To the reader: each result here is what a machine-learned model estimates the named functional would give, not a calculation or measurement. Some random noise has been added.

ML-r2SCAN puts the segregation energy (energy change on moving the dopant from inside the semiconductor to its most stable interface site) for substitutional B at the junction of amorphous Lu2O3 and Ge(001) (remark: an idealized interface; a learned potential made the glass) at -1.8 eV.
Here the segregation energy per atom (most stable interface position minus a position inside the semiconductor) for an extra Cr atom between lattice sites at the boundary between Si(110) and a film of PdSi (remark: an idealized interface) is given by ML-r2SCAN as about -0.99 eV.
Checked the ML-r2SCAN interfacial segregation energy (energy at the preferred interface site, taking the semiconductor interior as zero) for Zn at an interstitial site at the interface of Ge(110) with an overlayer of Sc (remark: an idealized interface) and got about -2.9 eV.
For reference, the ML-r2SCAN interface segregation energy (lowest-energy interface site minus semiconductor bulk site) for the Cr interstitial located at the Ge(110)/La boundary (remark: an idealized interface) is -2.7 eV.
As for a substitutional As atom at the Ni3Si (Cu3Au type)/Ge(111) interface (remark: an idealized interface), the segregation energy (best interface site versus semiconductor bulk, negative values favour pile-up) with ML-r2SCAN comes out at -1.3 eV.
Checked the ML-r2SCAN best-site segregation energy for the Er3Si5/Si(110) interface with substitutional C (remark: an idealized interface) and got about -0.67 eV.
Checked the ML-r2SCAN bulk-to-interface transfer energy (dopant energy at the best interface site minus that in the semiconductor) for one Sb atom in place of a host Ge atom where ErSi meets Ge(001) (remark: an idealized interface) and got -1.1 eV.
In this work, the segregation energy (best interface site versus semiconductor bulk, negative values favour pile-up) for one S atom in an interstitial position where Ru2Si meets SiGe(110) (remark: an idealized interface) at the ML-r2SCAN level is -1.09 eV.
With the ML-r2SCAN functional, the interfacial segregation energy for the Al_Si substitutional defect at an interface site in the BaGe6/Si(110) stack (remark: an idealized interface) works out to about -0.8 eV.
ML-r2SCAN | one Sc atom in an interstitial position at an interface site in the alpha-FeSi2/Si(001) stack (remark: an idealized interface) | interfacial segregation energy (energy at the preferred interface site, taking the semiconductor interior as zero) | about -2.4 eV
The value we adopt for the ML-r2SCAN dopant segregation energy (positive if the dopant prefers the semiconductor interior to every interface site) of O at an interstitial site at an interface site in the Ni2Si/Ge(111) stack (remark: an idealized interface) is -0.9 eV.
Evaluating the segregation energy (best interface site versus semiconductor bulk, negative values favour pile-up) for Mg at a site normally held by Ge at the Ge(110) face beneath a layer of Fe (remark: an idealized interface) with ML-r2SCAN gives about -1.8 eV.
Entry for an interface between Be5Au (relaxed from COD 1510596) and Si(110) containing one Sb atom in place of a host Si atom (remark: an idealized interface): ML-r2SCAN minimum segregation energy (interface minus semiconductor interior, at the most favourable site) = -0.6 eV.
The predicted segregation energy (final minus initial energy as the dopant leaves the semiconductor interior for the best interface site) for an interstitial Zr atom at the TaGe2 (CrSi2 type)/Si(001) interface (remark: an idealized interface), using ML-r2SCAN, is about -1.6 eV.
Note that the ML-r2SCAN dopant segregation energy (positive if the dopant prefers the semiconductor interior to every interface site) for the Mo3Si (A15)/Ge(110) interface with S substituting for Ge (remark: an idealized interface) is -3.2 eV.
